At the ML-r²SCAN with HSE06 band edges level, a film of LaRu<sub>2</sub> on GaSb(001) (remark: this method failed a lab check) shows an n-type SBH of 0.11 eV.

According to ML-r²SCAN with HSE06 band edges, a film of Hf<sub>5</sub>Ge<sub>3</sub> on Ge(001) (remark: this method failed a lab check) has an n-type SBH of 0.55 eV.

At the ML-r²SCAN with HSE06 band edges level, a film of LaPd<sub>3</sub> on ZnSe(001) (remark: this method failed a lab check) shows an n-type SBH of 0.62 eV.

At the ML-r²SCAN with HSE06 band edges level, a film of InP<sub>3</sub> on c-BN(110) (remark: this method failed a lab check) shows an n-type SBH of 2.87 eV.

At the ML-r²SCAN with HSE06 band edges level, a film of TiTe on AlN(000-1) (remark: this method failed a lab check) shows an n-type SBH of 1.80 eV.

At the ML-r²SCAN with HSE06 band edges level, a film of RhAs on AlGaN<sub>2</sub>(0001) (remark: this method failed a lab check) shows an n-type SBH of 1.72 eV.

According to ML-r²SCAN with HSE06 band edges, a film of ScGa on 4H-SiC(000-1) (remark: this method failed a lab check) has an n-type SBH of 1.27 eV.

According to ML-r²SCAN with HSE06 band edges, YB2 on diamond(111) (remark: this method failed a lab check) has an n-type SBH of 4.23 eV.

According to ML-r²SCAN with HSE06 band edges, Zr2Ga on Si(001), with segregated In (remark: this method failed a lab check) has an n-type SBH of 0.30 eV.

At the ML-r²SCAN with HSE06 band edges level, Ni3B on ZnO(10-10) (remark: this method failed a lab check) shows an n-type SBH of -0.01 eV.

According to ML-r²SCAN with HSE06 band edges, a film of Er on 4H-SiC(0001) (remark: this method failed a lab check; 4f levels left out) has an n-type SBH of 1.20 eV.

According to ML-r²SCAN with HSE06 band edges, HfNi2Si2 on O-terminated diamond(111) (remark: this method failed a lab check) has an n-type SBH of 2.87 eV.

At the ML-r²SCAN with HSE06 band edges level, a film of TaMoN on GaN(000-1) (remark: this method failed a lab check) shows an n-type SBH of 0.97 eV.

According to ML-r²SCAN with HSE06 band edges, MgY on AlAs(001) (remark: this method failed a lab check) has an n-type SBH of 0.41 eV.

According to ML-r²SCAN with HSE06 band edges, a film of TaPd<sub>3</sub> on ZnS(001) (remark: this method failed a lab check) has an n-type SBH of 1.27 eV.

According to ML-r²SCAN with HSE06 band edges, a film of Cu on Ge(001) (remark: this method failed a lab check) has an n-type SBH of 0.55 eV.

According to ML-r²SCAN with HSE06 band edges, a film of ZrAg on ZnO(0001) (remark: this method failed a lab check) has an n-type SBH of -0.58 eV.

At the ML-r²SCAN with HSE06 band edges level, a film of ScSb on InP(001) (remark: this method failed a lab check) shows an n-type SBH of 0.21 eV.

At the ML-r²SCAN with HSE06 band edges level, a film of NiBi<sub>2</sub> on ZnTe(001) (remark: this method failed a lab check) shows an n-type SBH of 1.32 eV.

At the ML-r²SCAN with HSE06 band edges level, a film of ScNi<sub>2</sub> on GaAs(001) (remark: this method failed a lab check) shows an n-type SBH of 0.38 eV.

At the ML-r²SCAN with HSE06 band edges level, a film of Ni<sub>3</sub>Sb on GaN(000-1) (remark: this method failed a lab check) shows an n-type SBH of 1.60 eV.

According to ML-r²SCAN with HSE06 band edges, HfSi on β-Ga2O3(001) (remark: this method failed a lab check) has an n-type SBH of -0.04 eV.

According to ML-r²SCAN with HSE06 band edges, VN on AlN(000-1) (remark: this method failed a lab check) has an n-type SBH of 3.04 eV.

At the ML-r²SCAN with HSE06 band edges level, a film of Pt<sub>2</sub>Ge on InAs(110) (remark: this method failed a lab check) shows an n-type SBH of -0.39 eV.

At the ML-r²SCAN with HSE06 band edges level, a film of LaIr<sub>2</sub> on AlGaAs<sub>2</sub>(110) (remark: this method failed a lab check) shows an n-type SBH of 0.82 eV.

At the ML-r²SCAN with HSE06 band edges level, a film of ZrIr<sub>3</sub> on Si(110), with interfacial P (remark: this method failed a lab check) shows an n-type SBH of 0.50 eV.

At the ML-r²SCAN with HSE06 band edges level, a film of YGe on GaP(001) (remark: this method failed a lab check) shows an n-type SBH of 0.94 eV.

According to ML-r²SCAN with HSE06 band edges, a film of CuS<sub>2</sub> on 6H-SiC(000-1) (remark: this method failed a lab check) has an n-type SBH of 1.11 eV.

At the ML-r²SCAN with HSE06 band edges level, a film of AuGa on diamond(001) (remark: this method failed a lab check) shows an n-type SBH of 4.65 eV.

According to ML-r²SCAN with HSE06 band edges, a film of TiAl<sub>2</sub> on InGaAs<sub>2</sub>(110) (remark: this method failed a lab check) has an n-type SBH of -0.21 eV.

According to ML-r²SCAN with HSE06 band edges, a film of Hf<sub>5</sub>Ga<sub>3</sub> on β-Ga<sub>2</sub>O<sub>3</sub>(001) (remark: this method failed a lab check) has an n-type SBH of -0.07 eV.

At the ML-r²SCAN with HSE06 band edges level, a film of Cr on Si(001), with interfacial Sr (remark: this method failed a lab check) shows an n-type SBH of 0.32 eV.